Learned estimates of DFT results (not first-principles results).

crystal; symmetry; system; method; remark; ionization energy [eV]
Rb₂ZnSiTe₄; I4̄2m; (105)-oriented surface; ML-r2SCAN+rVV10; -; 3.82
ZnSe; P6₃mc; (101̄0)-oriented surface; ML-r2SCAN; -; 5.85
ScGaHfO5; Pnnm; (110) surface; ML-r2SCAN; -; 7.08
Mn₃In₂Si₃O₁₂; Ia3̄d; (110)-oriented surface; ML-r2SCAN+U; -; 5.15
MgSn₂O₃; P3̄m1; (011̄2)-oriented surface; ML-r2SCAN+rVV10; -; 4.39
C₁₂H₆O₄·2H₂O; P1̄; (11̄0)-oriented surface; ML-r2SCAN; -; 5.83
YMo2N5; Pbcn; (100) surface; ML-r2SCAN; -; 5.74
La₃BiTe₃; R3̄; (011̄2)-oriented surface; ML-r2SCAN+rVV10; -; 4.38
Li6SrPb2O6; R-3; (10-11) surface; ML-PBEsol; -; 4.04
Li₄Cd₄O(O₂)F₁₂; R3m; (112̄0)-oriented surface; ML-r2SCAN+rVV10; -; 6.98
Sr₃SnO₅; P4/ncc; (100)-oriented surface; ML-r2SCAN; -; 3.74
BaCaSi; Pnma; (001)-oriented surface; ML-r2SCAN; -; 2.12
YSbO₂(TeO₃)₂; Cmce; (100)-oriented surface; ML-r2SCAN; -; 6.29
AlGaO₃; P6₃/mmc; (101̄0)-oriented surface; ML-r2SCAN; -; 6.28
CuHf₇Zr₈O₃₂; I4̄2m; (001)-oriented surface; ML-r2SCAN+rVV10; -; 7.16
K₂Er₂B₂TeO₁₀; P2₁/c; (101̄)-oriented surface; ML-r2SCAN; 4f levels left out; 5.19